Approximate values from a learned model for materials that may not exist

Ba2Sc9Fe4Ge9 (Fmm2) was studied in ML-DFT-r2SCAN, where its reflectivity for light of wavelength 450 nm equals 45 %.
Ba2Zn3AlGe4 (P-4m2) was studied in ML-DFT-r2SCAN, where its reflectivity for light of wavelength 450 nm equals 55 %.
Within ML-DFT-r2SCAN, ZrAlSb2 (Cmcm) is found to have a reflectivity for light of wavelength 450 nm of 52 %.
WPt2Te (P4/mmm) was studied in ML-DFT-r2SCAN, where its reflectivity for light of wavelength 450 nm equals 54 %.
Within ML-DFT-r2SCAN, F3Cu4 (R-3m) is found to have a reflectivity for light of wavelength 450 nm of 26 %.
Within ML-DFT-r2SCAN, Mg3Au2Ti4 (C2/m) is found to have a reflectivity for light of wavelength 450 nm of 55 %.
La7Zr13In14Hg3Os4 (P-3m1) was studied in ML-DFT-r2SCAN, where its reflectivity for light of wavelength 450 nm equals 51 %.
Within ML-DFT-r2SCAN, PdAg10Zn2 (Fmmm) is found to have a reflectivity for light of wavelength 450 nm of 67 %.